1. Ca2Pt2Al (space group C2/c), Ca migration by the interstitial mechanism, path: the easiest: ML-r²SCAN on a learned potential's paths E_mig 0.26 eV
2. Ba4HfO6 (space group R-3c), migration of the Ba vacancy, ion charge: 2, path: the easiest: ML-r²SCAN on a learned potential's paths E_mig 1.55 eV
3. O5Sc2SeSr3 (space group P4/mmm), Sr_i migration, ion charge: 2, path: the easiest: ML-HSE06 on a learned potential's paths E_mig 0.38 eV
4. Ag2CuP6 (space group P3m1), P_i migration, ion charge: 2, path: the easiest: ML-HSE06 on a learned potential's paths E_mig 0.67 eV
5. GeInS4Y (space group P21), S_i migration, path: the easiest: ML-HSE06 on a learned potential's paths E_mig 0.71 eV
6. Cu2FNO4 (space group C2/c), F_i migration, ion charge: -1, path: the easiest: ML-r²SCAN on a learned potential's paths E_mig 0.29 eV
7. Al9BaMg2 (space group P6/mmm), Al_i migration, path: the easiest: ML-r²SCAN on a learned potential's paths E_mig 0.37 eV
8. ScTi9VO18 (space group P63/mmc), Sc migration by the vacancy mechanism, charge: 3, path: the easiest: ML-r²SCAN+U on a learned potential's paths E_mig 2.36 eV